Estimates, from a fitted model

# ML-estimated Debye temperature [kelvin]; ML-estimated mean atomic volume [Å³]; ML-estimated melting point [K]; ML-estimated bulk modulus K [GPa]
Si₀.₅₁Te₀.₆Pb₀.₄₉Se₀.₄: 152 28.7 915 35.4
cubic La1 O1 (Fm3̄m): 355 17.12 2685 130
Co1 Fe3 O1: 360 11.14 1440 159
Bi2 Ni2 O4 Se2 Y1: 253 16.04 1384 76
Mn2Fe0.75Co1.25P2: 498 11.67 1433 141
Co1 La1 Sn3: 253 23.2 1277 78
Nd4 Tb1 Te8: 201 31.3 1749 56
SrGa0.62Al0.38Ge: 277 24.9 1268 50
Al2 P3 Rb2: 268 26.8 1354 30.0
cubic Bi1 Cu2 Mn1 (Fm3̄m): 173 16.66 940 76
Sr₁.₉₄Ba₀.₀₆YCu₃Te₆.₈₅: 192 27.4 1222 43.4
NaFe₀.₃Cu₀.₇As: 246 19.41 1049 43.3
Ga1 Ni1 Y1: 304 18.11 1399 92
As1 O17 Te5: 429 12.48 1057 80
Tb0.53Ca0.47In3 (P63/mmc): 192 24.9 1138 52
Pd2 Sc1: 289 16.46 1734 147